formula & method & remark & W$_{sep}$ [J m⁻²] \\
\hline
β-BeO$_{2}$H$_{2}$ (001)/tetragonal BaCu$_{2}$O$_{2}$ (001), lattice match 2 & ML-r2SCAN+rVV10 & this method failed a lab check & 1.03 \\
trigonal Ta$_{2}$C (0001)/tetragonal ZnF$_{2}$ (110) & ML-r2SCAN+rVV10 & this method failed a lab check & 1.72 \\